These calculated values have been blurred a little, so none is exact

- HfO2 (Pca21), first-neighbour pair formed by Sr at a site normally held by Hf and the H_i defect: approximate HSE06 (remark: the host may rearrange around Sr_Hf–H_i(+2); the host may rearrange around Sr_Hf–H_i(+1)) ε(+2/+1) referenced to the valence band edge 1.17 eV
- α-quartz SiO2, nearest-neighbour configuration of Zr on the Si sublattice and F at a site normally held by O: approximate HSE06 +1/-1 level relative to the VBM 5.36 eV
- C (Fd-3m), extra, interstitial carbon atom next to interstitial hydrogen: approximate HSE06 ε(0/-1) above the valence band maximum 4.23 eV
- cubic ZnS, Ag on Zn's site: approximate HSE06 +1/0 thermodynamic level (from VBM) -0.21 eV